Li11FeMo7O28 (Cm)
functional: ML-r2SCAN+U
ferromagnetic stabilization energy relative to the lowest competing magnetic order: -1 meV per magnetic atom

Pm-3n Mo3Si(110) on P-421m BaSe3(001), fit 2
functional: ML-r2SCAN+rVV10 with HSE06 band edges
remark: this method failed a lab check
Schottky barrier Φp: 1.1 eV

ZnN (Cmcm)
functional: ML-r2SCAN meta-GGA
T_vis of a 10 nm film: 74 %

monoclinic CdHgSe2 (No. 15)
functional: ML-r2SCAN+rVV10
energy separation between the two highest valence bands: 0.04 eV

cubic AuB4Cu2 (No. 227)
functional: ML-r2SCAN meta-GGA
remark: probably metallic, and in good metals electrons carry most of the heat
minimum lattice thermal conductivity: 1.4 W/(m·K)

Au8Co (I4/mmm)
functional: ML-r2SCAN meta-GGA
smallest principal Drude plasma energy ħω_p: 5.4 eV

SrCl2(110) [Fm-3m] on an AgGaS2(110) [I-42d] substrate
functional: ML-r2SCAN+rVV10 with HSE06 band edges
conduction band offset Ec(SrCl2) − Ec(AgGaS2): 2.2 eV

trigonal BaCu8Ge8Sr3Y4 (No. 164)
functional: ML-r2SCAN meta-GGA
magnetisation μ0M: 0.02 T

inverse spinel Co2MgO4 (No. 74)
functional: ML-r2SCAN+U shifted to the HSE06 gap
ideal solar cell efficiency for a 0.5 μm thick absorber with direct absorption only: 1 %

monoclinic LaMgO8Pt2 (No. 14)
functional: ML-r2SCAN+U
bulk modulus divided by modulus of rigidity: 2.3

orthorhombic B3Co2NbNiV2 (No. 65)
functional: ML-r2SCAN meta-GGA
plasmonic quality factor −ε1/ε2 at 633 nm: 0.0

orthorhombic Co4S9Se3U4 (No. 20)
functional: ML-r2SCAN meta-GGA
reflectivity (550 nm): 35 %

cubic PtRh2S4 (No. 227)
functional: ML-r2SCAN meta-GGA
reflectivity (650 nm): 45 %

rhombohedral In2LaRh (No. 166)
functional: ML-r2SCAN meta-GGA
ε2 at 1.25 eV excluding the intraband (Drude) term: 22

Rb2FeSnS4 (C2)
functional: ML-r2SCAN and PBEsol+U
maximum d33 over all directions: 7 pC/N

monoclinic O3Ru (No. 12)
functional: ML-r2SCAN meta-GGA
lattice vibrational free energy at 100 K: 72 meV/atom